Surrogate-model predictions

TiO<sub>2</sub>(110) [P4<sub>2</sub>/mnm] with a SrGa<sub>2</sub>Te<sub>4</sub>(010) [Cccm] overlayer by estimated r2SCAN+rVV10 → work of separation 0.46 J/m²
HfO<sub>2</sub>(100) [P4<sub>2</sub>/nmc] with a Mo(110) [Im-3m] overlayer by estimated r2SCAN+rVV10 (remark: this method failed a lab check: work of separation) → work of separation 1.97 J/m²
YSi<sub>2</sub>(103) [I4<sub>1</sub>/amd] with a Sb<sub>2</sub>Te(0001) [P-3m1] overlayer by estimated r2SCAN+rVV10 → work of separation 0.6 J/m²
SiC(110) [F-43m] with an YZn(111) [Pm-3m] overlayer by estimated r2SCAN+rVV10 (remark: this method failed a lab check: work of separation) → work of separation 2.99 J/m²